README: all listed values are machine-learned estimates of what the stated method would give and should not be cited as calculations or measurements. Some random noise has been added.

System: an interface holding 3.6e14 hydrogen atoms per square centimetre between Sb (0001) and WO<sub>2</sub> (111) (remark: not checked against measurements); functional: ML-r2SCAN; relaxed film-substrate work of separation: 0.4 J/m^2.
In this work, the work of separation after relaxation for an interface holding 4.2e14 atoms/cm² of carbon between Ta (110) and BaO-terminated BaTiO<sub>3</sub> (001) (remark: not checked against measurements) at the ML-r2SCAN level is about 0.6 J/m^2.
At the ML-r2SCAN level, the work of separation (relaxed, with the impurity staying on whichever surface gives the lower energy) for a layer of Cr (110) on a substrate of WB (112) with titanium impurities at 9.1e14 cm⁻² sandwiched between them (remark: not checked against measurements) is 3.8 J/m^2.
The table lists the ML-r2SCAN relaxed separation work for a layer of Nb (110) on a substrate of LiTaO<sub>3</sub> (10-10) with a sheet density of 2.8e14 boron atoms per cm² sandwiched between them (remark: not checked against measurements) as 1.66 J/m^2.
The entry for the Pt<sub>3</sub>Sn (111)/O-terminated PdCoO<sub>2</sub> (0001) interface after the addition of 0.67 ML of carbon (remark: this method has passed no lab check, and failed one on pairs that react) records the ML-r²SCAN+rVV10 separation energy per unit area (after relaxation, impurity kept on the side that minimizes the energy) as 2.3 J/m^2.
For the Cd (0001)/Al-terminated Ti<sub>2</sub>AlN (0001) interface with carbon at a coverage of 1 ML (remark: not checked against measurements), the interfacial work of separation (both surfaces relaxed, impurity retained by the one that binds it more strongly) expected from ML-r2SCAN is about 0.4 J/m^2.
Going by ML-r2SCAN, the relaxed interfacial work of separation for Al (001) on C49-structured TiSi<sub>2</sub> (001) with 6.3 atoms of nitrogen per square nanometre where the two meet (remark: not checked against measurements) should be 1.5 J/m^2.
For reference, the ML-r²SCAN+rVV10 interfacial work of separation for In (101) on Ta-terminated Ta<sub>2</sub>N (0001) with an amount of fluorine equivalent to 1.15 ML trapped beneath the film (remark: this method has passed no lab check, and failed one on pairs that react) is 0.4 J/m^2.
This section concerns Al<sub>3</sub>Sc (111)/C49-structured TiSi<sub>2</sub> (111) with nitrogen at 2/3 monolayer coverage between film and substrate (remark: not checked against measurements), whose relaxed separation work in ML-r2SCAN is about 0.9 J/m^2.
Modelling Al (001)/corundum-structured Al<sub>2</sub>O<sub>3</sub> (0001) with boron at an areal density of 10.2 nm^-2 between film and substrate (remark: not checked against measurements) with ML-r2SCAN, one finds that the interfacial work of separation (both surfaces relaxed, impurity retained by the one that binds it more strongly) is 0.7 J/m^2.
The entry for W (110) in contact with N-terminated tungsten carbide-structured TaN (10-12) across an interface containing 10.5 atoms/nm² of phosphorus (remark: this method has passed no lab check, and failed one on pairs that react) records the ML-r²SCAN+rVV10 work of adhesion (energy per area to part the interface into relaxed surfaces, leaving the impurity where the energy is lower) as 1.8 J/m^2.
The ML-r²SCAN+rVV10 prediction for the relaxed separation energy per unit area of a film of Nb (110) on LaScO<sub>3</sub> (010) with chlorine at an areal density of 9.2 nm^-2 at the interface (remark: this method failed a lab check: a work of adhesion's change between two substrates) is 0.77 J/m^2.
When Ta (110) on tetragonal zirconia-structured ZrO<sub>2</sub> (101) with 10.3 atoms of carbon per square nanometre between them (remark: not checked against measurements) is treated with ML-r2SCAN, the relaxed separation work (lower of the values for leaving the impurity on the film or on the substrate) is about 0.0 J/m^2.
What does ML-r2SCAN give for the film-substrate work of separation (including relaxation, with the impurity remaining on the surface where it is more stable) of Cu (111) on B-terminated HfB<sub>2</sub> (0001) with nitrogen at an areal density of 3.9 nm^-2 trapped beneath the film (remark: not checked against measurements)? 2.27 J/m^2.
Method: ML-r²SCAN+rVV10; property: relaxed adhesion energy (work per area to split the interface, minimized over which surface keeps the impurity); structure: an interface holding an amount of fluorine equivalent to 0.14 ML between Cd (0001) and B-terminated AlB<sub>2</sub> (0001) (remark: this method has passed no lab check, and failed one on pairs that react); value: about 1.0 J/m^2.
